Machine-learning estimates, not calculations

compound  method  remark  work of separation [J m-2]
FeAl₃Si₂ (110)/La₂Pd₂O₅ (110) interface  ML-r2SCAN+rVV10  this method failed a lab check: work of separation  1.9
ThNiSn (110)/SrSnO₃ (001) interface  ML-r2SCAN+rVV10  -  2.5
P43212 Cu2S(101) on P4/nmm LaCuOS(001)  ML-r2SCAN+rVV10  -  1.3
ZrRh₃ (100)/LaMg (110) interface  ML-r2SCAN+rVV10  -  3.8
GeSe (100)/CaTiO₃ (010) interface  ML-r2SCAN+rVV10  -  0.5
YGa₂ (112̄0)/BaB₂O₄ (112̄0) interface  ML-r2SCAN+rVV10  this method failed a lab check: work of separation  1.3
P63/mmc NbSe2(0001) on P63/mmc PdTe(0001)  ML-r2SCAN+rVV10  -  1
HfIr₃ (100)/TiN (100) interface  ML-r2SCAN+rVV10  -  3.2
CuPd(110) on TiN(110) (rock salt structure)  ML-r2SCAN+rVV10  this method has passed no lab check, and failed one on pairs that react  3.3
Ca (001) coating on BeO (112̄0)  ML-r2SCAN+rVV10  this method failed a lab check: a work of adhesion's change between two substrates  0.5
BaPbO₃ (001)/Zn₂SnO₄ (010) [spinel (110)] interface  ML-r2SCAN+rVV10  -  1.6
Fm-3m NaBr(100) on Fddd Ag2SO4(001)  ML-r2SCAN+rVV10  -  0.5